CaGaNO (Pca2_1) by ML-r2SCAN → lattice contribution to the thermal conductivity at 300 K (directional average, single isotope per element, r2SCAN + BTE) 8.2 W/(m K)
CoSc2Si2 (C2/m) by ML-r2SCAN → E_f -0.81 eV per atom
AsS6Y3 (Cmc2_1), 300 K by ML-r2SCAN → κ_lat without phonon-isotope scattering 1.57 W/(m K)
LiMgO4V (R-3) by ML-r2SCAN+U (remark: without LO-TO splitting) → highest Γ-point phonon frequency 933 1/cm
Na6Sb7 (R-3m) by ML-r2SCAN, quasi-harmonic to first order → mean linear thermal expansion coefficient at 300 K from r2SCAN 29.3 ppm/°C
Lu2O12Se3 (R-3), 300 K by ML-r2SCAN+U → κ_lat without phonon-isotope scattering 0.85 W/(m K)
a-Hf–Se–S (8 at.% Hf, 27 at.% Se and 65 at.% S) by ML-r2SCAN+rVV10 (remark: a learned potential made the glass) → gravimetric density 3.13 g cm⁻³
CsK2Pd8 (110) surface (Fm-3m) by ML-r2SCAN → surface energy σ 0.73 J/m^2
indium(I) chloride (InCl) (Cmcm), H_i by an ML model of the study of a defect (r2SCAN+rVV10, against HSE06's band edges) (remark: further charges may be stable) → ΔHf of the defect at EF = E_VBM + Eg/2 in its most favorable growth limit 1.61 eV
Sb(0001) on C-ended W2C(110) (ζ-Fe2N structure) by ML-r2SCAN+rVV10 (remark: this method failed a lab check) → work of separation 1.05 J/m^2
vanadium diselenide contact to ML zirconium diselenide by ML-r2SCAN+rVV10 with HSE06 band edges (remark: this method failed a lab check) → Schottky barrier Φn 0.36 eV
Ca4BiSbO (I4mm) by ML-HSE06 → predicted band-gap energy 1.51 eV
Mg3Ni2TbY6 (Fm-3m) by ML-r2SCAN → E_f -0.12 eV per atom
amorphous Si74B26 oxynitride with 34% N by ML-r2SCAN with HSE06's shift (remark: a learned potential made the glass; this method failed a lab check) → predicted Eg (Tauc) 5.40 eV
Al2GaSb3 (Cc), Sb_i by ML-r2SCAN+rVV10 with HSE06 band edges (remark: further charges may be stable) → (+/0) defect level above the top of the valence band 0.40 eV
R-3 TiNb3O6(10-11)/I4/mmm bismuth oxyselenide (103) heterostructure by ML-r2SCAN+rVV10 with HSE06 band edges → valence band offset of TiNb3O6 with respect to Bi2O2Se 0.62 eV
Hf3Al2Te3 (P63/mcm), (10-10) surface by ML-RPBE → DFT-RPBE adsorption energy E_ads of C 2.23 eV
Rb8Sc4Al12Zn12NiPd3 (P2/m) by ML-r2SCAN → plasma frequency 2.81 eV
Ir6Ni3Rh3Zr14 (Cmcm) by ML-r2SCAN → E_f -0.77 eV per atom
a-HfO2 with a Nb3Zr metal gate by ML-r2SCAN (remark: a learned potential made the glass) → W_sep (unrelaxed) 3.23 J/m^2
NaSr2Au4 (R-3m) by ML-r2SCAN → shear elastic modulus 13.6 GPa
Cl3FrMn (10-11) surface (R-3m) by an ML model of the study of adsorption in HSE06 (starting from r2SCAN's structures) → H adsorption energy (HSE06) 1.48 eV
AuNb3SnV3 (Pm-3) by ML-r2SCAN → plasma frequency 2.01 eV
niobium disulfide contact to ML WSi2N4 by ML-r2SCAN+rVV10 with HSE06 band edges (remark: this method failed a lab check) → Schottky barrier Φn 2.39 eV